ML estimates for real and hypothetical materials.

Calculations on Ta on W's site in Na3Ag3W2O6F6 (space group R-3) with ML-r²SCAN with HSE06 band edges (remark: further charges may be stable) yield a transition level above valence band (0/-1) of 1.2 eV.
With ML-HSE06, we obtain for In2GaAl2O6N (space group P4bm, #100) an estimated band gap of 3.0 eV.
Calculations on Ti2AlN (0001) deposited on perovskite CaSnO3 (001) with ML-r²SCAN+rVV10 with HSE06 band edges (remark: this method failed a lab check) yield an electron barrier of 0.0 eV.
Calculations on fluorite-structured ThO2 (111) covered by Pt (001) with ML-r²SCAN+rVV10 with HSE06 band edges yield an electron barrier of 3.2 eV.
With ML-r²SCAN+rVV10 with HSE06 band edges, we obtain for single-layer Bi2Se3 contacted by Ta2Se (remark: this method failed a lab check) an electron barrier of -0.8 eV.
With ML-r²SCAN, we obtain for the (110) surface of La3GaO6 (space group Cmc21) an ionization energy of 5.0 eV.
With ML-r²SCAN+rVV10, we obtain for the (0001) surface plane of InPtSb (space group P63mc, #186) a surface energy of 0.7 J/m2.
With ML-r²SCAN, we obtain for Pt4GdZn3 (space group P4/mmm, #123) a shear modulus of 55 GPa.
With ML-r²SCAN+rVV10, we obtain for CdGe2Te3I4Br8 (space group Pnnm, #58) a formation energy of -0.5 eV/atom.
With ML-r²SCAN, we obtain for the (001) surface plane of Rb2Pt3Se4 (space group Fmmm, #69) an ionization energy of 3.6 eV.
Calculations on SnO2-terminated cubic perovskite-structured BaSnO3 (001) covered by Al (111) with ML-r²SCAN+rVV10 (remark: this method failed a lab check) yield a work of separation of 1.9 J/m².
With ML-r²SCAN, we obtain for Ba4Y3F17 (space group P1, #1) an electronic permittivity of 2.4.
Calculations on VFe2Ni5 (space group Fmm2, #42) with ML-r²SCAN yield a phonon-limited resistivity at 300 K of 18 μΩ cm.
With ML-r²SCAN+rVV10, we obtain for Ra5OS4 (space group I4, #79) (remark: without LO-TO splitting) a highest zone-center phonon frequency of 240 cm-1.
Calculations on Be3ScN3 (space group R-3, #148) with ML-r²SCAN yield a hole mass of 0.8 m_e.
Calculations on Pd3PtAu2 (space group P4/mmm, #123) with ML-r²SCAN yield a plasma frequency of 5.8 eV.
With ML-r²SCAN, we obtain for the (11-20) surface plane of GaAl2Ge2As3 (space group R3m, #160) a surface energy of 0.9 J/m2.
Calculations on SrGe2Cl6 (space group P-31m, #162) with ML-r²SCAN yield a bulk modulus of 23 GPa.
Calculations on a film of NbSb on a-Al2O3, interfacial oxygen 4.5 nm⁻² with ML-r²SCAN (remark: a learned potential made the glass; this method failed a lab check) yield an effective work function of 4.9 eV.
With ML-r²SCANh, we obtain for KVO2(SO4) (space group P212121, #19) a static dielectric constant of 9.
Calculations on the Sr3P2O8 (0001)/SrAgP (0001) heterojunction with ML-r²SCAN+rVV10 with HSE06 band edges yield a valence offset (film less substrate) of -4.9 eV.
With ML-r²SCAN, we obtain for LuCo2Ga2 (space group I4/mmm, #139) a bulk modulus of 110 GPa.
Calculations on the (001) surface plane of La5Y15TaGa3N24 (space group C2/m, #12) with ML-r²SCAN yield a surface energy of 1.1 J/m2.
Calculations on the Hf–Zr antisite pair in Hf2ZrO6 (space group C2/m, #12) (charge: 0) with ML-r²SCAN yield an energy to exchange two nearby atoms of -0.1 eV.